BGeLa₃(3 1 0) (No. 221) by ML-r2SCAN+rVV10 => work function 2.58 eV
Ca₃Ga₂Mg(1 0 1) (No. 123) by ML-r2SCAN => work function 3.03 eV
Ni₁₅SbZn₄(1 0 3) (No. 123) by ML-r2SCAN => work function 4.61 eV
AlCu₃Se₄(1 0 2) (No. 121) by ML-r2SCAN+rVV10 => work function 5.73 eV
CNP₂V₄(011̄2) (No. 164) by ML-r2SCAN => work function 4.38 eV
GaSi₂(2 0 3) (No. 127) by ML-r2SCAN => work function 4.59 eV
FeMnSi₂(1 0 2) (No. 123) by ML-r2SCAN => work function 4.79 eV
S₄V₅(1 0 0) (No. 87) by ML-r2SCAN => work function 3.98 eV
Mn3Te4 (R-3), (10-10) surface by ML-r2SCAN => work function 5.13 eV
Fe₂P₂Sr(2 1 3) (No. 139) by ML-r2SCAN => work function 3.45 eV
RhZr₈(3 0 1) (No. 139) by ML-r2SCAN => work function 4.05 eV
GeSeY₂(0 0 1) (No. 141) by ML-r2SCAN+rVV10 => work function 3.82 eV
Y5CN4 (I4/mmm), (110) surface by ML-r2SCAN => work function 3.25 eV
Co₂GeMn(3 3 1) (No. 225) by ML-r2SCAN => work function 4.28 eV
Mg₅Rh₆Te(0 1 0) (No. 65) by ML-r2SCAN => work function 4.25 eV
CuIn₂Mg₆(101̄0) (No. 189) by ML-r2SCAN => work function 3.86 eV